Pb4Sb4GeS12 (space group P-421c) was studied in ML-DFT-r2SCAN, where its predicted minimum direct band gap with spin-orbit coupling equals 1.43 eV.

Within ML-r2SCAN+rVV10, Sr2SiS4 (space group P21/m) is found to have a predicted minimum direct band gap with spin-orbit coupling of 3.53 eV.